Values estimated by a neural network for real and hypothetical materials (not simulated directly).

We ran ML-r2SCAN on NiAu4Zn2 [I4/mmm] and found that its bulk modulus is 142 GPa.
When RhSbS [P2_13, #198] is calculated with ML-r2SCAN, the mean electron mass is 2.34 m_e.
We ran ML-r2SCAN on the (Ir_Ce + Ce_Ir) defect complex in IrCe3O [Cmcm, #63] (charge: 0) and found that its energy to exchange two nearby atoms is 3.95 eV.
When FeAgPO4 [Pna2_1, #33] is calculated with ML-HSE06, on the structure from r²SCAN+U, the electronic permittivity is 3.19.
When MnGd6O12 [Pmc2_1, #26] is calculated with ML-r2SCAN, the bulk modulus is 136 GPa.
When β-Al1.25Ga0.75O3/β-Al0.5Ga1.5O3 on β-Al0.25In0.25Ga1.5O3(−201) is calculated with an ML model of a dielectric-dependent hybrid + SOC (remark: this method failed a lab check), the electron barrier from the first layer into the second is -0.68 eV.
We ran ML-r²SCAN+rVV10 on the (01-1) surface of C30H24Cl2CuN4O2 [P-1] and found that its ionization energy is 5.43 eV.
We ran ML-r2SCAN on the neutral In vacancy in In2AgY3 [P-3m1, #164] (In-rich chemical potentials) and found that its defect formation energy is 1.92 eV.